{"formula": "tetragonal AuCa5In4", "sg": "I4/mmm, #139", "xc": "ML-r²SCAN", "compression modulus [GPa]": 40.1}
{"formula": "trigonal AsF6InMo", "sg": "P3, #143", "xc": "ML-r²SCAN+U+rVV10", "compression modulus [GPa]": 21.4}
{"formula": "tetragonal Ce4H13Sr2", "sg": "P4mm, #99", "xc": "ML-r²SCAN", "compression modulus [GPa]": 55}
{"formula": "monoclinic K3O3Sn", "sg": "C2/m, #12", "xc": "ML-r²SCAN+rVV10", "compression modulus [GPa]": 39.6}